Formula & Symmetry & Method & Long-wavelength Δn \\
\hline
BeSnSbAs & P1, No. 1 & ML-r²SCAN+rVV10 shifted to the HSE06 gap & 0.227 \\
Na4SrF6 & Cmcm, No. 63 & ML-r²SCAN shifted to the HSE06 gap & 0.0074 \\
C14H18Cl4 & P21/c & ML-r²SCAN+rVV10 shifted to the HSE06 gap & 0.123 \\
Sn15GeB5F47 & P-6m2, No. 187 & ML-r²SCAN+rVV10 shifted to the HSE06 gap & 0.0228 \\
SnTeS4 & C2/m & ML-r²SCAN+rVV10 shifted to the HSE06 gap & 0.56 \\
AlNbF6 & P-1, No. 2 & ML-r²SCAN+U shifted to the HSE06 gap & 0.0237 \\
Cs2La2USe6 & C2/m, No. 12 & ML-r²SCAN+rVV10 shifted to the HSE06 gap & 0.135 \\
SbPoI & P6_3mc, No. 186 & ML-r²SCAN+rVV10 shifted to the HSE06 gap & 0.40 \\
Ba4Ta3AgWO15 & C2/m, No. 12 & ML-r²SCAN shifted to the HSE06 gap & 0.038 \\
B7H3Cl2SO & P-1, No. 2 & ML-r²SCAN+rVV10 shifted to the HSE06 gap & 0.145 \\
LaBiSn2O7 & Imma, No. 74 & ML-r²SCAN shifted to the HSE06 gap & 0.0178 \\
SiSnGeO6 & P2/c, No. 13 & ML-r²SCAN+rVV10 shifted to the HSE06 gap & 0.056 \\
CaMgO2 & Pmn2_1, No. 31 & ML-r²SCAN shifted to the HSE06 gap & 0.0212 \\
La3BiO4Cl4 & Pmm2 & ML-r²SCAN shifted to the HSE06 gap+SOC & 0.056 \\
K3Ca2BiO6 & P21 & ML-r²SCAN shifted to the HSE06 gap & 0.044 \\
CaCe(SeO3)2F & C2/c, No. 15 & ML-r²SCAN+U shifted to the HSE06 gap & 0.083 \\
AlCrTeMoO8 & P-3m1, No. 164 & ML-r²SCAN+U shifted to the HSE06 gap & 0.088 \\
Na2KNp3Se6 & C2/m, No. 12 & ML-r²SCAN+rVV10 shifted to the HSE06 gap & 0.40 \\
RbLiYBr5 & C2/c, No. 15 & ML-r²SCAN+rVV10 shifted to the HSE06 gap & 0.0193 \\
ordered MgI0.5Cl1.5 & C2/m, No. 12 & ML-r²SCAN+rVV10 shifted to the HSE06 gap & 0.033 \\
Rb3Lu2RhO6 & C2/m, No. 12 & ML-r²SCAN shifted to the HSE06 gap & 0.118 \\
LiLaW2O8 & C2/c, No. 15 & ML-r²SCAN shifted to the HSE06 gap & 0.077 \\
Sr3PbSe2S2 & P4/mmm, No. 123 & ML-r²SCAN+rVV10 shifted to the HSE06 gap & 0.199 \\
KBiSiO4 & P2_1/m, No. 11 & ML-r²SCAN shifted to the HSE06 gap+SOC & 0.070 \\
Ba6Li3Cr3CoF27 & P2_12_12_1, No. 19 & ML-r²SCAN+U shifted to the HSE06 gap & 0.0083 \\
Mn2H2ICl & P21 & ML-r²SCAN+U+rVV10 shifted to the HSE06 gap & 0.064 \\
Ca2Y2O5 & C2/m, No. 12 & ML-r²SCAN shifted to the HSE06 gap & 0.036 \\
O4H6N14Ni & P-1, No. 2 & ML-r²SCAN+rVV10 shifted to the HSE06 gap & 0.34 \\
Rb2NbI2Cl4 & I4/mmm & ML-r²SCAN+rVV10 shifted to the HSE06 gap & 0.131 \\
BiMgMnS6 & P212121 & ML-r²SCAN shifted to the HSE06 gap & 0.43 \\
C10H8Br4O6Pb & C2/c, No. 15 & ML-r²SCAN+rVV10 shifted to the HSE06 gap & 0.181 \\
Fr2PdF5 & P4/mmm, No. 123 & ML-r²SCAN shifted to the HSE06 gap & 0.58 \\